orthorhombic Ge₃LiP₃ (#26), at 300 K by ML-r2SCAN+rVV10 → frequency below which heat is carried (50%) 60 cm-1
orthorhombic Al₆Mg₅O₁₄ (#51), at 300 K by ML-r²SCAN → frequency below which heat is carried (50%) 111 cm-1
monoclinic Nb₂O₉SnSr₂ (#15), at 300 K by ML-r²SCAN → frequency below which heat is carried (50%) 64 cm-1
orthorhombic La₂O₅Zn₂ (#62), at 300 K by ML-r²SCAN → frequency below which heat is carried (50%) 45 cm-1